Q: What does ML-r2SCAN give for La4IrAg (P4/mmm, No. 123)?
A: The spin polarization of the current is 3 %.

Task: estimate the ML-r2SCAN result for Sb2TePd5Se2 (C2/m, No. 12).
Answer: reflectance at 450 nm 52 %

Q: What does ML-r2SCAN give for ZrMn5 (C2/m, No. 12)?
A: The reflectance at 633 nm is 54 %.

Task: estimate the ML-r2SCAN result for BeCr3O5 (Cmcm).
Answer: FM stabilisation energy against the most favourable competing order -76 meV per magnetic atom

Q: What does ML-r2SCAN+rVV10 give for Na4Sn3PtSe7 (R-3, No. 148)?
A: The spin-orbit-corrected cohesive energy E_coh is 3.4 eV/atom.

Task: estimate the ML-r2SCAN result for RhReB2 (P21/m).
Answer: Pugh ratio (K/G) 2.1

Q: What does ML-r2SCAN give for Y3Al (P6_3/mmc, No. 194)?
A: The imaginary part of the dielectric constant due to interband transitions at 0.5 eV is 37.

Q: What does ML-HSE06 give for CaAg2ZrBr8 (Pmmm)?
A: The estimated E_g^SOC is 2.5 eV.

Q: What does ML-r2SCAN+U give for DyCoF6 (C2) (remark: 4f moments left out)?
A: The maximum spin moment within an atomic sphere is 3.2 μ_B.

Q: What does ML-r2SCAN give for Y3S4 (C2/m, No. 12)?
A: The widest gap in the phonon density of states is 11 cm^-1.

Task: estimate the ML-r2SCAN result for Mn2AgSn (P4/mmm, No. 123).
Answer: first (lowest) plasmon energy 13 eV

Task: estimate the ML-r2SCAN+rVV10 shifted to the HSE06 gap result for CaLaO2Cl (P2_1/m, No. 11).
Answer: birefringence in the long-wavelength limit 0.05

Task: estimate the ML-r2SCAN result for La4Ni3Ge (Pmm2).
Answer: K 56 GPa

Task: estimate the ML-r2SCAN+rVV10 result for RuAl(110) on VSi-ended V3Si(001) (A15 structure) (remark: this method failed a lab check).
Answer: work of adhesion (limited to the metal's work of cohesion) 4.6 J/m²

Task: estimate the ML-r2SCAN result for KNb(AsS4)2 (C2/c).
Answer: widest gap in the phonon density of states 48 cm^-1

Q: What does ML-r2SCAN+rVV10 give for Ba2CeO4 (Pbam, No. 55)?
A: The net magnetic moment μ is 0.00 μB per atom.